Li₃AgO₃ [P4₂/mnm] by ML-DFT-r2SCAN → mean longitudinal polar phonon 55.6 meV
Sr₄CaAu₂O₈ [I4/mmm] by ML-DFT-r2SCAN → mean longitudinal polar phonon 43.5 meV
SrCuVO4F [C2/c] by ML-DFT-r2SCAN → mean longitudinal polar phonon 47.7 meV
Mn2V3Fe4As3O23 [R-3c] by ML-DFT-r2SCAN → mean longitudinal polar phonon 62.9 meV
AlBr₃ [R3̄c] by ML-DFT-r2SCAN → mean longitudinal polar phonon 37.8 meV
RuSeS [C2/m] by ML-r2SCAN+rVV10 and r2SCAN → mean longitudinal polar phonon 35.3 meV
AgYZrSe₄ [Pmn2₁] by ML-r2SCAN+rVV10 and r2SCAN → mean longitudinal polar phonon 23.6 meV
SrSnN₂ [I4̄2d] by ML-DFT-r2SCAN → mean longitudinal polar phonon 53.9 meV